Learned estimates of DFT results for materials that may not exist (not first-principles results).

tetragonal Rh$_{2}$PdAl$_{3}$ [P4/mmm]
functional: ML-r2SCAN
G: 86 GPa

orthorhombic Mg$_{2}$ZnS$_{3}$ [Cmc2$_{1}$]
functional: ML-r²SCAN+rVV10
G: 23.4 GPa

trigonal Mg$_{2}$ZrTi$_{4}$Ga$_{6}$Ag [P$\bar{3}$m1]
functional: ML-r2SCAN
G: 56 GPa

orthorhombic LuBRu [Imma]
functional: ML-r2SCAN
G: 74 GPa

rhombohedral Ti$_{3}$Ru$_{2}$Ir [R$\bar{3}$m]
functional: ML-r2SCAN
G: 108 GPa

rhombohedral Y$_{2}$NiPt$_{3}$ [R$\bar{3}$m]
functional: ML-r2SCAN
G: 70 GPa

rhombohedral AlC(SO$_{4}$)$_{3}$ [R3c]
functional: ML-r²SCAN+U
G: 21.2 GPa

tetragonal Zr$_{2}$(BO$_{4}$)(PO$_{4}$) [I$\bar{4}$]
functional: ML-r2SCAN
G: 115 GPa

trigonal Hf$_{2}$ZrC$_{3}$ [P$\bar{3}$m1]
functional: ML-r2SCAN
G: 188 GPa

orthorhombic Co$_{4}$Rh$_{5}$Ru [C222$_{1}$]
functional: ML-r2SCAN
G: 111 GPa

orthorhombic MnGaB [Cmmm]
functional: ML-r2SCAN
G: 89 GPa

Tl2Te [P-3m1]
functional: ML-PBEsol
G: 10.5 GPa

rhombohedral Co$_{4}$GaGe$_{5}$ [R$\bar{3}$m]
functional: ML-LDA
G: 63 GPa

cubic Ca$_{4}$Co$_{7}$Pt$_{6}$ [Im$\bar{3}$m]
functional: ML-r2SCAN
G: 53 GPa

trigonal Y$_{3}$RhAg$_{2}$ [P$\bar{3}$m1]
functional: ML-r2SCAN
G: 29.2 GPa

Gd4AgSe2NO3 [Pna21]
functional: ML-r2SCAN
G: 40.6 GPa